- ScTaMo₄Zr₂ [P4/mmm]: ML-r²SCAN lowest plasmon 11.8 eV
- Pb₂MgReO₆ [I4/m]: ML-r²SCAN interband ε2 (0.75 eV) 0.58
- Li2BiSbSe4 [R-3m]: ML-r2SCAN+rVV10 estimated least direct gap with spin-orbit coupling 0.69 eV
- a-Ir₂₉Si₃₃H₃₈ (at.%, ρ = 2.910 g/cm³): ML-r2SCAN+rVV10 (remark: a learned potential made the glass; the potential biases the coordination) mean coordination 5.0
- Mg2ScGaAg2Pd6 [Cm]: ML-r²SCAN longitudinal sound speed 4.47 km/s
- Ca₂RhZn₃Sb₄ [P4̄m2]: ML-r²SCAN lowest plasma frequency 1.56 eV
- BaCa₂LaSn₄ [R3̄m]: ML-r²SCAN permittivity at 633 nm (ε1) 3.2
- MgSnO₂S [P4mm]: ML-r²SCAN elastic constant (C12) 88 GPa
- Sc20Ga3BSe4S12 [R3m]: ML-r²SCAN least unscreened plasma energy over polarisations 2.02 eV
- ZrNbGa₁₇ [R3m]: ML-r²SCAN reflectance (633 nm) 69.9 %
- Sr₃Ti₂O₇ [P222₁]: ML-r²SCAN hole polaron binding 344 meV
- HfNb₂O₇ [Pnna]: ML-r2SCAN+rVV10 shifted to the HSE06 gap onset of direct absorption at 10 per μm 4.98 eV
- Hf2Mg3Zr4Cu9 [Cm]: ML-r²SCAN density 7.56 g/cm³
- Al₄V₂FeCl₁₉ [C2/c]: ML-r2SCAN+U+rVV10 and HSE06 strongest infrared line 475 cm-1
- Zr₉Al₂₄Co₁₁Ir [P2₁/m]: ML-r²SCAN states at the Fermi level 0.478 per eV per atom
- Mg₄CoAg₂ [R3̄m]: ML-r²SCAN elastic constant (C44) 28.7 GPa
- BaPAsO₆ [P3̄1c]: ML-r²SCAN estimated least direct gap slope with log volume -6.68 eV
- Cs₃Th₃InAs₆ [P2₁/c], Cu-on-In substitution (Cu_In), in the growth environment that most promotes this defect: ML-r2SCAN+rVV10 with HSE06 band edges (remark: further charges may be stable) formation energy with Fermi level at valence band top (charge +1) 0.86 eV
- Ca14La24Te2Ir7Au [P4/mmm]: ML-r2SCAN+rVV10 spin polarisation at Fermi level -1 %
- BeS [R3m]: ML-r2SCAN+rVV10 and r2SCAN largest longitudinal e 0.26 C/m²
- Ba4Ca2Si9Ni3 [P4mm]: ML-GGA-PBEsol size of the spin polarisation at Fermi level 5.5 %
- La₂CoCrO₆ [R3̄], absolute temperature 300 K: ML-r2SCAN+U median lifetime (heat carriers) 3.60 ps
- KRb₂CdH₅ [I4/mcm]: ML-r2SCAN + spin-orbit coupling conduction spin splitting 0.0 meV
- YAs₃O₉ [Pc]: ML-r²SCAN estimated least direct gap slope with log volume -0.54 eV
- LaOF [P4/nmm], N on O's site, in the growth that favours it most: ML-r2SCAN with HSE06 band edges (remark: further charges may be stable) formation energy with Fermi level at valence band top (charge +2) -2.05 eV
- sodium perruthenate [I4₁/a]: ML-r²SCAN minimum lattice thermal conductivity 0.780 W/(m K)
- Al4FeB13Mo [Imm2]: ML-r²SCAN log moment slope with log volume 2.52
- a-C₂₈H₂₉N₁₁Si₃₂ (ρ = 2.364 g/cm³): ML-r2SCAN+rVV10 (remark: a learned potential made the glass; the potential biases the coordination) mean coordination 3.8
- Fe3Ni7Te3Se2 [Cmmm]: ML-r²SCAN volume 16.9 Å³ per atom
- Hf4CBi2 [I4/mmm]: ML-r²SCAN Young's modulus 87 GPa
- La₂InSbN₂ [P3̄1m], absolute temperature 300 K: ML-r2SCAN+rVV10 lattice thermal conductivity 3.8 W/(m K)
- SnBiTe₂I [P4₂/nmc]: ML-HSE06 estimated least direct gap 0.80 eV